Estimates for ideal, clean interfaces

compound	functional	remark	result
Pm3̄m MgPd (100)/P6̄m2 WC (101̄0) interface	ML-r2SCAN+rVV10	-	ideal work of separation (W_sep) 3.23 J m-2
P6/mmm LaZn₅ (112̄1)/P4̄2₁m BaS₃ (100) interface	ML-r2SCAN+rVV10	this method failed a lab check: work of separation	ideal work of separation (W_sep) 2.02 J m-2
Tl (0001) on a CrB-type VB (111) substrate	ML-r2SCAN+rVV10	this method has passed no lab check, and failed one on pairs that react	separation work 1.6 J m-2
P-3m1 SiTe2(10-10) on P213 RhSi(100)	ML-r2SCAN+rVV10	-	ideal work of separation (W_sep) 0.97 J m-2
Fd-3m Bi2Ru2O7(100) on Fm-3m LaN(100)	ML-r2SCAN+rVV10	this method failed a lab check: work of separation	ideal work of separation (W_sep) 1.92 J m-2
I4̄2d AgGaS₂ (101)/Pm3̄m PbTiO₃ (110) interface	ML-r2SCAN+rVV10	-	ideal work of separation (W_sep) 0.89 J m-2
P6₃cm GdInO₃ (101̄0)/I4₁/amd HfSiO₄ (100) interface	ML-r2SCAN+rVV10	-	ideal work of separation (W_sep) 1.82 J m-2
Fm3̄m Pd (111)/Cmcm ZrSi₂ (021) interface	ML-r2SCAN+rVV10	-	ideal work of separation (W_sep) 4.29 J m-2
Fm3̄m PtSn₂ (111)/R3̄m Ba₂PCl (011̄2) interface	ML-r2SCAN+rVV10	this method failed a lab check: work of separation	ideal work of separation (W_sep) 0.81 J m-2
R3̄m Bi₂GeTe₄ (0001)/P6̄2m CaAgAs (101̄0) interface	ML-r2SCAN+rVV10	-	ideal work of separation (W_sep) 0.78 J m-2
R3̄ YI₃ (0001)/P3̄m1 MgBe₂N₂ (0001) interface	ML-r2SCAN+rVV10	-	ideal work of separation (W_sep) 0.19 J m-2
P6/mmm ZrB₂ (112̄0)/F4̄3m BeTe (100) interface	ML-r2SCAN+rVV10	this method failed a lab check: work of separation	ideal work of separation (W_sep) 2.3 J m-2
Pm3̄m CuAu₃ (111)/Fmmm Rb₂P₃ (001) interface	ML-r2SCAN+rVV10	this method failed a lab check: work of separation	ideal work of separation (W_sep) 0.61 J m-2
P63/mmc MoSe2(0001) on R-3m Ba3V2O8(0001)	ML-r2SCAN+rVV10	-	ideal work of separation (W_sep) 0.3 J m-2
P6₃/mcm Ti₅Si₃ (0001)/P4₂/nmc ZrO₂ (101) interface	ML-r2SCAN+rVV10	this method failed a lab check: work of separation	ideal work of separation (W_sep) 1.99 J m-2
Fm3̄m Pd (111)/R3̄m GaGeTe (0001) interface	ML-r2SCAN+rVV10	this method failed a lab check: work of separation	ideal work of separation (W_sep) 1.26 J m-2